Compound  Symmetry  Functional  Permittivity at 633 nm (ε2)
orthorhombic Si5Sb  Cmmm  ML-DFT-r2SCAN  12.5
tetragonal Sb3Ce4P4F2  I4/mmm  ML-DFT-r2SCAN  13.5
hexagonal Al3Si8Pd2Pt7C4  P-6m2  ML-DFT-r2SCAN  12.4
rhombohedral Sc2Nb3Zn2  R3m  ML-DFT-r2SCAN  25.2
monoclinic LaCo2Sn2  P21/m  ML-DFT-r2SCAN  15.7
rhombohedral Ca3Au8Bi  R3m  ML-DFT-r2SCAN  17.0
tetragonal Sc2ZnAl2  P4/mbm  ML-DFT-r2SCAN  21.2
cubic PdPtZnAl  F-43m  ML-DFT-r2SCAN  3.9
CaPd3Pt  C2/m  ML-DFT-r2SCAN  19.5
Ti5PtZn4  P4/mmm  ML-DFT-r2SCAN  19.3
orthorhombic HfAlCr5SiMo4Pt  Cmc21  ML-DFT-r2SCAN  32.6
orthorhombic MgRh  Pnma  ML-DFT-r2SCAN  24.2